Surrogate-model predictions

formula & method & remark & work of separation [J/m²] \\
\hline
Fd-3m LaPt2(100) on P63/mmc Pt2Si3(10-10) & surrogate r2SCAN+rVV10 & - & 2.73 \\
Fd-3m YRh2(111) on C2/m MgV2O6(001) & surrogate r2SCAN+rVV10 & this method failed a lab check: work of separation & 3.06 \\
CsCl-type HoRh (110) on a hexagonal TiB2 (10-12) substrate & surrogate r2SCAN+rVV10 & - & 3.45 \\
Fm-3m Rh(110) on Pm-3m KMgF3(100) & surrogate r2SCAN+rVV10 & this method failed a lab check: work of separation & 0.84 \\
tetragonal Hf3Si2 (100) on a cubic Na2Se (110) substrate & surrogate r2SCAN+rVV10 & this method failed a lab check: work of separation & 1.34 \\
I41/amd YSi2(103) on Im-3m Mo(110) & surrogate r2SCAN+rVV10 & - & 3.64 \\
orthorhombic VB (010) on a rhombohedral KLuS2 (10-11) substrate & surrogate r2SCAN+rVV10 & this method failed a lab check: work of separation & 1.08 \\
CsCl-type YbPd (111) on a tetragonal TiAl (001) substrate & surrogate r2SCAN+rVV10 & - & 3.32 \\